Values estimated by a neural network for real and hypothetical materials (not first-principles results).

| compound | functional | remark | n-SBH [eV] |
|---|---|---|---|
| tetragonal SrWO4(101) contacted by hexagonal Zr5Al3C(0001) | ML-r2SCAN+rVV10 with HSE06 band edges | this method failed a lab check | 0.8 |
| hexagonal AlN(11-20) contacted by orthorhombic YGe(010) | ML-r2SCAN+rVV10 with HSE06 band edges | this method failed a lab check | 2.4 |
| Fm-3m Rh(110) on Fm-3m Cs2PbCl6(100) | ML-r2SCAN+rVV10 with HSE06 band edges | this method failed a lab check | 0.4 |
| cubic K2O(111) contacted by tetragonal Hf3Ge2(110) | ML-r2SCAN+rVV10 with HSE06 band edges | this method failed a lab check | 1.4 |